Estimates from a network trained on simulations (not simulated directly)

Task: estimate the ML-r²SCAN result for the (211) surface plane of NdFe₂Al₂ in #139.
Answer: work function φ 3.66 eV

Q: What does ML-r2SCAN+rVV10 give for the (011̄4) surface plane of Pd₂Au in #164?
A: The work function φ is 5.32 eV.

Q: What does ML-r2SCAN+rVV10 give for the (100) surface plane of Ba₂Y₂GeSe₂S in #51?
A: The work function φ is 2.86 eV.

Q: What does ML-r²SCAN give for the (101̄0) surface plane of TiFe₂GaC₂ in #194?
A: The work function φ is 4.30 eV.

Q: What does ML-r²SCAN give for the (112̄1) surface plane of Fe₃GaP₂ in #191?
A: The work function φ is 4.64 eV.

Task: estimate the ML-r2SCAN+rVV10 result for the (001) surface plane of Sc₄GeS₃ in #139.
Answer: work function φ 3.17 eV

Q: What does ML-r²SCAN give for the (110) surface plane of Fe₆Si₂H in #225?
A: The work function φ is 4.32 eV.

Q: What does ML-GGA-PBEsol give for the (110) surface plane of GdCuSb₂ in #129?
A: The work function φ is 4.17 eV.